Estimates, from a fitted model

compound | ML-estimated thermal conductivity [W m⁻¹ K⁻¹]
SbW2S4 = 6.6
Fe3Ge2Te6 (#163) = 1.59
CuCr0.8Sn1.2S4 = 1.24
IO = 2.23
Ta2InS6 (tantalum indium sulfide) = 2.97
TiZnBi = 5.5
ZnIn2P4O14 = 3.52
Nd3AlWO9 (neodymium aluminum tungsten oxide) = 1.69